Machine-learning estimates, not calculations

ML-HSE06 run on diamond cubic Si in Fd-3m, S_Si substitutional defect and Pd occupying one Si site on neighbouring sites (remark: shallow levels aren't counted) finished: transition level for +1/0 relative to the VBM = 0.67 eV
surrogate HSE06 run on MgO in Fm-3m, Cl_O–V_O complex in the +1 charge state, rock-salt finished: migration energy = 4.78 eV